| Compound | Symmetry | Functional | Static dielectric constant |
|---|---|---|---|
| Na₂BaS₂ | P-3m1 | ML-r2SCAN and r2SCAN+rVV10 | 8.8 |
| Rb2Sr2As3IO11 | I41/amd | ML-r²SCAN | 9.4 |
| Cs₂SeO₄ | P2/m | ML-r²SCAN | 6.8 |
| RbFe(SO₄)₂·H₂O | P2₁/m | ML-r2SCAN+U and HSE06 | 7.0 |
| BaSrP₂O₇ | P-1 | ML-r2SCAN+U and HSE06 | 9.1 |
| ordered Te₀.₅Se₁.₅SAs₂ | P-1 | ML-r2SCAN and r2SCAN+rVV10 | 25.8 |
| PbCo₂(HPO₃)₃ | P2₁/c | ML-r2SCAN+U and HSE06 | 10.0 |
| BaCdO₂ | P3₁21 | ML-PBE0 | 14.0 |
| LaDySn₂Br₇Cl₇ | P4₂cm | ML-r²SCAN | 6.43 |
| LiCaGaN₂ | P2₁/c | ML-r2SCANh | 14.7 |
| Be₃ZnInGa₃Te₄As₄ | P-1 | ML-r2SCAN and r2SCAN+rVV10 | 11.6 |
| K5Ba3Sr2Co5N10 | C222 | ML-r2SCAN and HSE06 | 16.1 |